Surrogate-model predictions

ML-HSE06 hybrid DFT run on α-gallium(III) nitride, Li in an interstitial position adjacent to F in an interstitial position (remark: shallow levels aren't counted) finished: charge-state transition level (0/2+) referenced to the VBM = 0.28 eV
surrogate HSE06 hybrid DFT run on corundum (aluminium oxide), Li substituting for Al adjacent to Cl substituting for O (remark: shallow levels aren't counted) finished: charge-state transition level (+/2+) referenced to the VBM = 0.52 eV
surrogate HSE06 hybrid DFT run on bixbyite indium sesquioxide, Ni in an interstitial position adjacent to S substituting for O (remark: shallow levels aren't counted) finished: charge-state transition level (2+/4+) referenced to the VBM = 0.93 eV